Within ML-r²SCAN, non-crystalline (ZnO)0.63(ZrO2)0.22(SiO2)0.15 (remark: a learned potential made the glass) is found to have a low-frequency dielectric constant of 13.9.
non-crystalline Al0.51Hf0.49O1.4N0.23 was studied in ML-r²SCAN (remark: a learned potential made the glass), where its low-frequency dielectric constant equals 14.8.
Within ML-r²SCAN, amorphous Ag39Zn27Al17Ta17 oxide (remark: a learned potential made the glass) is found to have a low-frequency dielectric constant of 15.2.
Within ML-r²SCAN, amorphous Y70Al18Si12 oxide (remark: a learned potential made the glass) is found to have a low-frequency dielectric constant of 15.0.
non-crystalline (Ta2O5)0.435(Y2O3)0.183(TiO2)0.261(Nb2O5)0.122 was studied in ML-r²SCAN (remark: a learned potential made the glass), where its low-frequency dielectric constant equals 20.6.
Within ML-r²SCAN, non-crystalline (La2O3)0.315(Ta2O5)0.298(HfO2)0.387 (remark: a learned potential made the glass) is found to have a low-frequency dielectric constant of 20.8.
melt-quenched amorphous 85.3SiO2-13.2HfO2-1.5La2O3 (mol%) was studied in ML-r²SCAN (remark: a learned potential made the glass), where its low-frequency dielectric constant equals 5.19.
Within ML-r²SCAN, non-crystalline (In2O3)0.639(SiO2)0.279(WO3)0.082 (remark: a learned potential made the glass) is found to have a low-frequency dielectric constant of 14.4.
Within ML-r²SCAN, non-crystalline (HfO2)0.964(Sc2O3)0.036 (remark: a learned potential made the glass) is found to have a low-frequency dielectric constant of 19.3.
non-crystalline In12As47Se41 (at.%) was studied in ML-r²SCAN (remark: a learned potential made the glass), where its low-frequency dielectric constant equals 15.8.
non-crystalline Hf0.5Lu0.5O1.32N0.29 was studied in ML-r²SCAN (remark: a learned potential made the glass), where its low-frequency dielectric constant equals 18.9.
amorphous Se72Si17Sn11 oxide was studied in ML-r²SCAN (remark: a learned potential made the glass), where its low-frequency dielectric constant equals 8.4.
non-crystalline In38Ge17Se45 (at.%) was studied in ML-r²SCAN (remark: a learned potential made the glass), where its low-frequency dielectric constant equals 24.9.
Within ML-r²SCAN, amorphous Si58Ti17Zr15N10 oxide (remark: a learned potential made the glass) is found to have a low-frequency dielectric constant of 7.37.
non-crystalline (La2O3)0.653(HfO2)0.231(SiO2)0.116 was studied in ML-r²SCAN (remark: a learned potential made the glass), where its low-frequency dielectric constant equals 24.3.
non-crystalline Si0.9Ba0.1O0.49N0.94 was studied in ML-r²SCAN (remark: a learned potential made the glass), where its low-frequency dielectric constant equals 8.3.
Within ML-r²SCAN, non-crystalline (SiO2)0.538(HfO2)0.363(Nb2O5)0.099 (remark: a learned potential made the glass) is found to have a low-frequency dielectric constant of 9.1.
non-crystalline In8Te10Se82 (at.%) was studied in ML-r²SCAN (remark: a learned potential made the glass), where its low-frequency dielectric constant equals 13.7.
Within ML-r²SCAN, non-crystalline Al64H36 (at.%, mass density 1.836 g cm⁻³) (remark: a learned potential made the glass) is found to have a low-frequency dielectric constant of 11.5.
Within ML-r²SCAN, non-crystalline (Y2O3)0.538(HfO2)0.338(SiO2)0.123 (remark: a learned potential made the glass) is found to have a low-frequency dielectric constant of 17.8.
Within ML-r²SCAN, non-crystalline Ga40Ge44As13Sb3 (at.%) (remark: a learned potential made the glass) is found to have a low-frequency dielectric constant of 20.9.
non-crystalline (ZrO2)0.649(Al2O3)0.257(Sc2O3)0.095 was studied in ML-r²SCAN (remark: a learned potential made the glass), where its low-frequency dielectric constant equals 17.6.
Within ML-r²SCAN, non-crystalline Si0.83Hf0.17O1.08N0.61 (remark: a learned potential made the glass) is found to have a low-frequency dielectric constant of 7.37.
non-crystalline (HfO2)0.91(MgO)0.09 was studied in ML-r²SCAN (remark: a learned potential made the glass), where its low-frequency dielectric constant equals 18.8.